Estimates for ideal, clean interfaces

At the ML-predicted r2SCAN+rVV10 level, InPS₄ (100)/AlTaO₄ (001) shows a work of separation of 0.27 J/m². At the ML-predicted r2SCAN+rVV10 level, the interface between CuZn (110) and W₂C (111) (ζ-Fe2N structure) (remark: this method has passed no lab check, and failed one on pairs that react) shows a work of separation of 3 J/m². According to ML-predicted r2SCAN+rVV10, Ta (100)/YSb (100) has a work of separation of 2.06 J/m². At the ML-predicted r2SCAN+rVV10 level, I-42d CuBSe2(101) on Pm-3m SrTiO3(110) shows a work of separation of 0.96 J/m². At the ML-predicted r2SCAN+rVV10 level, Al (100)/Ni₃N (101̄1) shows a work of separation of 4.49 J/m². According to ML-predicted r2SCAN+rVV10, LaGa₂ (101̄1)/TiSi₂ (001) [Fddd] has a work of separation of 2.15 J/m². At the ML-predicted r2SCAN+rVV10 level, β-W (100)/CoSn (101̄0) shows a work of separation of 4.53 J/m². At the ML-predicted r2SCAN+rVV10 level, Ta₂Ni (101)/Cu₆Sn₅ (100) shows a work of separation of 3.53 J/m². According to ML-predicted r2SCAN+rVV10, I-42m Cu2CdGeTe4(001) on Fm-3m KF(100) has a work of separation of 0.28 J/m². At the ML-predicted r2SCAN+rVV10 level, SrAg₅ (0001)/Ni₃B (010) shows a work of separation of 2.84 J/m². At the ML-predicted r2SCAN+rVV10 level, Ba₃SiO₅ (112)/TiO₂ (101) [I4₁/amd] shows a work of separation of 0.96 J/m². According to ML-predicted r2SCAN+rVV10, LaZn (100)/RbHoS₂ (112̄0) (remark: this method failed a lab check: work of separation) has a work of separation of 1.24 J/m². At the ML-predicted r2SCAN+rVV10 level, Co₂AlSi₂ (0001)/NbAs₂ (201̄) shows a work of separation of 1.92 J/m². According to ML-predicted r2SCAN+rVV10, the interface between Zr (0001) and WB (110) (α-MoB structure) (remark: this method has passed no lab check, and failed one on pairs that react) has a work of separation of 4.6 J/m². According to ML-predicted r2SCAN+rVV10, NaTmS₂ (101̄4)/NaMgF₃ (101) has a work of separation of 1.05 J/m². According to ML-predicted r2SCAN+rVV10, the interface between RuAl (110) and BaO-terminated BaTiO₃ (001) (cubic perovskite structure) (remark: this method failed a lab check: a work of adhesion's change between two substrates) has a work of separation of 0.75 J/m². According to ML-predicted r2SCAN+rVV10, Fd-3m Fe3O4(100) on Fdd2 Sr3P4(100) (remark: this method failed a lab check: work of separation) has a work of separation of 1.12 J/m². At the ML-predicted r2SCAN+rVV10 level, TiTe₂ (0001)/BaCu₄S₃ (010) (remark: this method failed a lab check: work of separation) shows a work of separation of 0.49 J/m². At the ML-predicted r2SCAN+rVV10 level, SrSn₂As₂ (0001)/Bi₂Ir₂O₇ (111) shows a work of separation of 1.02 J/m². According to ML-predicted r2SCAN+rVV10, Nb₃Pt (111)/AuSn (0001) has a work of separation of 3.73 J/m². According to ML-predicted r2SCAN+rVV10, Ho₂O₂Se (0001)/BaPdS₂ (010) has a work of separation of 0.48 J/m². According to ML-predicted r2SCAN+rVV10, Y₄C₅ (010)/Al (111) has a work of separation of 2.24 J/m². At the ML-predicted r2SCAN+rVV10 level, Mg (101̄0)/TmTl (110) shows a work of separation of 1.57 J/m². According to ML-predicted r2SCAN+rVV10, the interface between Re (0001) and CdF₂ (111) (fluorite structure) (remark: this method failed a lab check: a work of adhesion's change between two substrates) has a work of separation of 1.12 J/m². According to ML-predicted r2SCAN+rVV10, NbB₂ (101̄1)/BaF₂ (110) (remark: this method failed a lab check: work of separation) has a work of separation of 0.87 J/m². At the ML-predicted r2SCAN+rVV10 level, Si (100)/SiGe (110) shows a work of separation of 2.69 J/m². At the ML-predicted r2SCAN+rVV10 level, Pmn21 WTe2(001) on Imm2 Cu2GeTe3(101) shows a work of separation of 0.44 J/m². According to ML-predicted r2SCAN+rVV10, Pd₂Si (112̄1)/ZrIr₃ (111) has a work of separation of 4.14 J/m². At the ML-predicted r2SCAN+rVV10 level, Fm-3m Co2FeAl(110) on P21/m ZrTe3(001) shows a work of separation of 1.59 J/m². According to ML-predicted r2SCAN+rVV10, the interface between Co (0001) and Mo-terminated SrMoO₃ (001) (cubic perovskite structure) (remark: this method has passed no lab check, and failed one on pairs that react) has a work of separation of 2.49 J/m². According to ML-predicted r2SCAN+rVV10, Cr₃C₂ (001)/SnSe (010) [Cmcm] (remark: this method failed a lab check: work of separation) has a work of separation of 1.91 J/m². According to ML-predicted r2SCAN+rVV10, AuSn (0001)/MgTi₂O₅ (110) (remark: this method failed a lab check: work of separation) has a work of separation of 0.46 J/m².